Surrogate-model predictions

AlAs (space group F-43m), La in interstitial configuration with charge +1, zinc-blende by surrogate r2SCAN → migration barrier 1.56 eV
Al2O3 (space group R-3c), mobile interstitial Ge carrying total charge +2, corundum by estimated r2SCAN → hopping barrier for long-range diffusion 2.46 eV
BeO (space group P63mc), mobile interstitial Zr carrying total charge 0, wurtzite by estimated HSE06 → migration barrier 1.55 eV
zircon, ZrSiO4, mobile interstitial N carrying total charge -1 by ML-r2SCAN → kinetic barrier to long-range diffusion 1.19 eV
Ge (space group Fd-3m), +2 state of Ge-site P with an adjacent Ge vacancy, diamond-cubic by ML-predicted r2SCAN → energy barrier for diffusion (excluding formation) 1.5 eV
GaSb (space group F-43m), N_i, q = -2, zinc-blende by estimated r2SCAN → kinetic barrier to long-range diffusion 1.09 eV
Cu (space group Fm-3m), vacancy-mediated P_Cu (V_Cu partner), fcc by ML-estimated r2SCAN → hopping barrier for long-range diffusion 0.76 eV
4H-SiC, +1 state of As_i by surrogate r2SCAN → migration enthalpy 2.45 eV
monoclinic ZrO2, As_O–V_O pair in the -1 charge state by estimated r2SCAN → migration energy 2.91 eV
WSe2 (space group P63/mmc), Mo migration by the interstitial mechanism, bulk 2H, charge +1 by surrogate r2SCAN → energy barrier for diffusion (excluding formation) 1.43 eV
Ga2O3 (space group C2/m), vacancy-mediated phosphorus diffusion, β-phase, on Ga's site, paired with a vacancy of Ga, charge -1 by estimated r2SCAN → migration energy 3.46 eV
TiO2 (space group P42/mnm), migration of interstitial tungsten, rutile, charge +4 by ML-r2SCAN → migration barrier 1.68 eV
wurtzite AlN, interstitially diffusing Sb carrying total charge 0 by estimated r2SCAN → migration energy 1 eV
Si2N2O, B on interstitial sites in charge state +1, orthorhombic by ML-estimated r2SCAN → activation energy for migration 1.52 eV
HfZrO4 (space group Pc), interstitial nitrogen diffusion, ordered ferroelectric, charge -1 by ML-r2SCAN → hopping barrier for long-range diffusion 0.91 eV
HfO2 (space group P21/c), S atom at an interstitial site in charge state 0, monoclinic by surrogate r2SCAN → migration enthalpy 1.73 eV